Estimates for ideal, clean interfaces

formula	functional	remark	work of separation [J/m²]
hexagonal Ti2GaC(0001) on top of hexagonal SrAgP(0001)	ML-r²SCAN+rVV10	this method failed a lab check: work of separation	2.87
tetragonal TiAl3(112) on top of foordite SnNb2O6(100)	ML-r²SCAN+rVV10	this method failed a lab check: work of separation	0.96
Zn(0001) on C(0001) (graphite structure)	ML-r²SCAN+rVV10	this method failed its lab check	0.31
tetragonal MnAl(001) on top of α-MoB(001)	ML-r²SCAN+rVV10	-	4.6
hexagonal Ti(10-11) on top of cubic ScNiSb(110)	ML-r²SCAN+rVV10	this method failed a lab check: work of separation	2.9
Pb(111) on NaTaO3(001) (orthorhombic perovskite structure)	ML-r²SCAN+rVV10	this method failed a lab check: a work of adhesion's change between two substrates	0.37
Td-WTe2(001) on top of tetragonal WSi2(101)	ML-r²SCAN+rVV10	-	0.48
cubic Ca(110) on top of tetragonal BaWO4(001)	ML-r²SCAN+rVV10	this method failed a lab check: work of separation	0.75
P21/m PbTi3O7(001) on P63mc ZnO(0001)A	ML-r²SCAN+rVV10	-	1.2
cubic Fe(110) on top of tetragonal Ba2ZnN2(101)	ML-r²SCAN+rVV10	this method failed a lab check: work of separation	0.72
fcc Cu(110) on top of fcc Pb(100)	ML-r²SCAN+rVV10	-	1.98
PbFCl-type NdOCl(001) on top of tetragonal ZnSnP2(100)	ML-r²SCAN+rVV10	-	0.36
hexagonal Tc(10-10) on top of hexagonal Sr(10-10)	ML-r²SCAN+rVV10	-	2.25
cubic MgPd(100) on top of cubic SiC2N4(111)	ML-r²SCAN+rVV10	this method failed a lab check: work of separation	1.34
tetragonal Ba2HfS4(001) on top of orthorhombic Ca2Si(001)	ML-r²SCAN+rVV10	-	0.85
Au(111) on HfGeO4(112) (scheelite structure)	ML-r²SCAN+rVV10	this method failed a lab check: a work of adhesion's change between two substrates	0.88